Rough figures, taken from calculations and perturbed at random

A V_Sc vacancy beside Mg substituting for Sc in cubic Sc2O3 (space group Ia-3) was studied in approximate HSE06, where its neutral complex dissociation energy equals 1.09 eV.
A Hf_Si substitution next to Sn in place of one Si atom in α-quartz SiO2 was studied in approximate HSE06, where its binding energy for Hf_Si(0) + Sn_Si(0) → Hf_Si–Sn_Si(0) equals -0.33 eV.
Within approximate HSE06, the Sc_Zr-Ti_Zr complex in m-ZrO2 is found to have a binding energy with pair and constituents neutral of -0.41 eV.
Within approximate HSE06, Al on Si's site next to interstitial F in 4H-SiC is found to have a defect-pair binding energy for Al_Si(-1) + F_i(+1) → Al_Si–F_i(0) of 1.01 eV.
Within approximate HSE06, Mg on B's site next to O on N's site in h-BN (space group P63/mmc) is found to have a binding energy (positive if they attract) (between neutral defects) of 6.25 eV.
Substitutional Sc on the Hf site paired with substitutional Al on the Hf site at nearest-neighbour distance in polar orthorhombic HfO2 was studied in approximate HSE06 (remark: the host may rearrange around Al_Hf–Sc_Hf(0)), where its fixed-charge binding energy (q = 0) equals 1.32 eV.
Within approximate HSE06, the Ni interstitial adjacent to C substituting for Si in diamond cubic Si (space group Fd-3m) is found to have a binding energy (positive if they attract) (Fermi level at mid-gap) of 0.36 eV.
Within approximate HSE06, a complex of a N_O substitution and S at an O site in wurtzite ZnO (space group P63mc) (remark: N_O–S_O can rearrange into a lower defect) is found to have a binding energy for N_O(-1) + S_O(0) → N_O–S_O(-1) of 0.19 eV.